Calculated results with some random noise added

Q: What does approximate HSE06 give for a vacancy paired with a lithium interstitial in Si-I (remark: the atom fills the vacancy; the host may rearrange around v_Si(-2))?
A: The complex binding energy (> 0 is attractive) for Fermi level at the conduction band minimum is 1.58 eV.

Q: What does approximate HSE06 give for a fluorine interstitial paired with an oxygen interstitial in 4H-CSi?
A: The complex binding energy (> 0 is attractive) for neutral pair from neutral constituents is 2.13 eV.

Task: estimate the approximate HSE06 result for zirconium-site lanthanum paired with zirconium-site strontium in monoclinic O2Zr (remark: the host may rearrange around La_Zr–Sr_Zr(0); the host may rearrange around Sr_Zr(0)).
Answer: complex binding energy (> 0 is attractive) for neutral pair from neutral constituents 0.83 eV

Task: estimate the approximate HSE06 result for gallium-site boron paired with gallium-site lithium in wurtzite GaN (remark: the host may rearrange around B_Ga–Li_Ga(+2)).
Answer: complex binding energy (> 0 is attractive) for Fermi level at the valence band maximum 0.47 eV

Q: What does approximate HSE06 give for Mg on Si's site next to Mg on Si's site in alpha-quartz SiO2 [P3221] (remark: Mg_Si–Mg_Si(-4) may not be converged; Mg_Si–Mg_Si can rearrange into a lower defect)?
A: The complex binding energy (> 0 is attractive) for Mg(Si)′′ + Mg(Si)′′ ⇌ (Mg(Si)-Mg(Si))′′′′ is -1.95 eV.

Task: estimate the approximate HSE06 result for gallium-site titanium paired with gallium-site zirconium in monoclinic Ga2O3.
Answer: complex binding energy (> 0 is attractive) for neutral pair from neutral constituents 0.51 eV

Task: estimate the approximate HSE06 result for Si on C's site next to interstitial H in C [Fd-3m] (remark: Si_C–H_i(0) is lower with its parts further apart).
Answer: complex binding energy (> 0 is attractive) for Si(C)^{×} + H(i)^{×} ⇌ (Si(C)-H(i))^{×} -0.67 eV

Q: What does approximate HSE06 give for a gallium–oxygen divacancy in indium gallium zinc oxide InGaZnO4 [P2/m] (atomically ordered alloy) (remark: the host may rearrange around v_Ga–v_O(+2); a lower state of v_Ga–v_O(+2) may be missing; the host may rearrange around v_Ga(0); v_Ga can rearrange into a lower defect)?
A: The complex binding energy (> 0 is attractive) for V(Ga)^{×} + V(O)^{••} ⇌ (V(Ga)-V(O))^{••} is 1.1 eV.

Task: estimate the approximate HSE06 result for oxygen-site nitrogen paired with hafnium-site yttrium in monoclinic HfO2 [P21/c].
Answer: complex binding energy (> 0 is attractive) for N(O)′ + Y(Hf)′ ⇌ (N(O)-Y(Hf))′′ -0.49 eV

Task: estimate the approximate HSE06 result for aluminum-site yttrium paired with the nitrogen self-interstitial in 2H-AlN.
Answer: complex binding energy (> 0 is attractive) for Fermi level at the valence band maximum 0.39 eV

Q: What does approximate HSE06 give for hafnium-site tungsten paired with the oxygen self-interstitial in hafnium zirconium oxide HfZrO4 [Pc] (atomically ordered alloy)?
A: The complex binding energy (> 0 is attractive) for W(Hf)^{•} + O(i)′′ ⇌ (W(Hf)-O(i))′ is 1.28 eV.

Task: estimate the approximate HSE06 result for an arsenic–gallium divacancy in CuAu-type As2GaIn (atomically ordered alloy) (remark: v_Ga can rearrange into a lower defect).
Answer: complex binding energy (> 0 is attractive) for V(As)^{•} + V(Ga)′′′ ⇌ (V(As)-V(Ga))′′ 1.74 eV

Q: What does approximate HSE06 give for sulfur-site nitrogen paired with sulfur-site nitrogen in 2H-S2W [P63/mmc]?
A: The complex binding energy (> 0 is attractive) for N(S)^{×} + N(S)^{×} ⇌ (N(S)-N(S))^{×} is 0.35 eV.